ML estimates for materials that may not exist:

We ran ML-r²SCAN+rVV10 on Cl4N4Na6O15Zr2 [No. 2] and found that its electron effective mass m* is 9.0 m₀.

We ran ML-r²SCAN+U on AsFeO11Ti4 [No. 163] and found that its electron effective mass m* is 7.6 m₀.

When CdMgP2Ra2Se4Sm2 [No. 2] is calculated with ML-r²SCAN+rVV10, the electron effective mass m* is 0.53 m₀.

When Hf2ZrO6 [C2/m] is calculated with ML-r²SCAN+rVV10, the electron effective mass m* is 1.04 m₀.

We ran ML-r²SCAN+U on Ba2CuO6Ta [No. 225] and found that its electron effective mass m* is 2.9 m₀.

When O8Ra3Si2Sr [No. 164] is calculated with ML-r²SCAN, the electron effective mass m* is 0.39 m₀.

When CaZn2Si2O7·F2O [No. 41] is calculated with ML-r²SCAN, the electron effective mass m* is 1.15 m₀.

We ran ML-r²SCAN+rVV10 on CsH4PtRb [No. 136] and found that its electron effective mass m* is 0.83 m₀.

We ran ML-r²SCAN on BeIrMgO6Se [No. 147] and found that its electron effective mass m* is 5.2 m₀.

We ran ML-r²SCAN+U+rVV10 on At3Br3MnTh [No. 160] and found that its electron effective mass m* is 5.8 m₀.

When AlAsB3HgS4 [No. 147] is calculated with ML-r²SCAN+rVV10, the electron effective mass m* is 0.43 m₀.

When AgSbSc2Te2 [No. 36] is calculated with ML-r²SCAN+rVV10, the electron effective mass m* is 0.75 m₀.

We ran ML-r²SCAN+rVV10 on CsNaS [No. 129] and found that its electron effective mass m* is 0.34 m₀.

We ran ML-r²SCAN+rVV10 on PH9C7O2F3 [No. 186] and found that its electron effective mass m* is 4.8 m₀.

When As2S2Te [No. 12] is calculated with ML-r²SCAN+rVV10, the electron effective mass m* is 0.268 m₀.

When B5LaMgO10 [No. 14] is calculated with ML-r²SCAN, the electron effective mass m* is 33 m₀.